Estimates for ideal, clean interfaces

ML-predicted r2SCAN+rVV10 gives Hf₂Te (001) [C2/m] on top of MgPd (110) [Pm-3m] a work of interfacial separation of 1.45 J/m^2.
ML-predicted r2SCAN+rVV10 gives P63/mmc Lu(10-10) on P-6m2 TaN(10-10) a work of interfacial separation of 3.49 J/m^2.
ML-predicted r2SCAN+rVV10 predicts that VIr₃ (110) [Pm-3m] on top of MoS₂ (0001) [P6₃/mmc] (remark: this method failed a lab check: work of separation) has a work of interfacial separation of 1.76 J/m^2.
ML-predicted r2SCAN+rVV10 gives P6/mmm HfB2(10-11) on P63/mmc Ti3Al(20-21) a work of interfacial separation of 3.99 J/m^2.
ML-predicted r2SCAN+rVV10 gives Cu₂O (111) (cuprite structure) covered by Zr (0001) (remark: this method failed a lab check: a work of adhesion's change between two substrates) a work of separation (WoS) of 4.49 J/m^2.
ML-predicted r2SCAN+rVV10 gives HgCdTe₂ (100) [P-4m2] [zincblende (110)] on top of SrZrO₃ (001) [Pnma] a work of interfacial separation of 0.63 J/m^2.
ML-predicted r2SCAN+rVV10 gives PdAs₂ (100) [Pa-3] on top of Cu₂GeTe₃ (010) [Imm2] a work of interfacial separation of 0.76 J/m^2.
ML-predicted r2SCAN+rVV10 gives Nb₃Si (110) [P4₂/n] on top of YAg (110) [Pm-3m] a work of interfacial separation of 2.86 J/m^2.
ML-predicted r2SCAN+rVV10 predicts that Cm AlGa3N4(010) [wurtzite (11-20)] on I-4 Cu2ZnSnS4(100) has a work of interfacial separation of 1.08 J/m^2.
ML-predicted r2SCAN+rVV10 gives ScRh₃ (110) [Pm-3m] on top of Ba₂ZrO₄ (001) [I4/mmm] (remark: this method failed a lab check: work of separation) a work of interfacial separation of 1.21 J/m^2.
ML-predicted r2SCAN+rVV10 gives Al (111) [Fm-3m] on top of CuI (100) [F-43m] (remark: this method failed a lab check: work of separation) a work of interfacial separation of 0.72 J/m^2.
ML-predicted r2SCAN+rVV10 gives CuAu (101) [P4/mmm] on top of Ba₂Nb₅O₉ (001) [P4/mmm] a work of interfacial separation of 1.48 J/m^2.